Q: What does ML-r2SCAN+rVV10 give for a-(Ta2O5)0.37(WO3)0.63 (remark: a learned potential made the glass)?
A: The ρ is 6.31 g/cc.